# A fitted model's guesses for possibly hypothetical materials (not simulated directly)

Q: What does ML-r2SCAN give for takedaite (Ca$_{3}$B$_{2}$O$_{6}$)?
A: The electron mass (in the ab plane) is 0.63 m_e.

Task: estimate the ML-r2SCAN+rVV10 result for SnHgCs$_{2}$Te$_{4}$ (space group I$\bar{4}$2m).
Answer: electron mass (in the ab plane) 0.37 m_e

Task: estimate the ML-r2SCAN result for NbTaLi$_{2}$Se$_{4}$ (space group P$\bar{6}$m2).
Answer: electron mass (in the ab plane) 0.76 m_e

Task: estimate the ML-r2SCAN result for LaF3 (space group R-3c).
Answer: electron mass (in the ab plane) 37 m_e

Q: What does ML-r2SCAN+U give for PdNi$_{3}$Ca$_{3}$S$_{8}$ (space group R$\bar{3}$m)?
A: The electron mass (in the ab plane) is 0.51 m_e.

Q: What does ML-r2SCAN give for K2ZnPuO6 (space group I4/mmm)?
A: The electron mass (in the ab plane) is 15.8 m_e.

Task: estimate the ML-r2SCAN result for BeSbAsO$_{6}$ (space group P$\bar{3}$1c).
Answer: electron mass (in the ab plane) 0.33 m_e

Task: estimate the ML-r2SCAN result for SnNbVO6 (space group P42nm).
Answer: electron mass (in the ab plane) 3.5 m_e

Q: What does ML-r2SCAN+U give for GaPbTlF$_{6}$ (space group P312)?
A: The electron mass (in the ab plane) is 0.91 m_e.

Q: What does ML-r2SCAN give for CsTlK2F6 (space group R3)?
A: The electron mass (in the ab plane) is 1.07 m_e.

Task: estimate the ML-r2SCAN result for MnSrLi$_{3}$N$_{3}$ (space group R$\bar{3}$).
Answer: electron mass (in the ab plane) 3.2 m_e

Q: What does ML-r2SCAN+U give for Bi$_{14}$V$_{3}$Ca$_{7}$NaO$_{35}$ (space group P6$_{3}$mc)?
A: The electron mass (in the ab plane) is 4.4 m_e.

Task: estimate the ML-r2SCAN+rVV10 result for GdRbSeS (space group R3m).
Answer: electron mass (in the ab plane) 0.60 m_e

Task: estimate the ML-r2SCAN result for Sr$_{2}$SiO$_{4}$ (space group P$\bar{3}$m1).
Answer: electron mass (in the ab plane) 0.46 m_e

Q: What does ML-r2SCAN give for Mo$_{3}$AsP$_{6}$O$_{24}$ (space group R3)?
A: The electron mass (in the ab plane) is 8.8 m_e.

Q: What does ML-r2SCAN give for Al$_{2}$Ca$_{2}$TlF$_{11}$ (space group I4/mmm)?
A: The electron mass (in the ab plane) is 1.26 m_e.